Estimated by a model fitted to DFT

compound	symmetry	system	theory	remark	result
polar orthorhombic HfO2	-	Cu on the Hf sublattice directly beside an extra F atom between lattice sites	ML-estimated HSE06	shallow levels aren't counted	transition level below conduction band (-1/-2) 4.45 eV
3C-SiC	F-43m	Ag at a Si site paired with B on the Si site	ML-estimated HSE06	shallow levels aren't counted	E(+1/0) − E_VBM 0.06 eV
wurtzite GaN	-	Se on N's site next to W on Ga's site	estimated HSE06	shallow levels aren't counted	energy of the +4/+3 transition above the valence band top 0.63 eV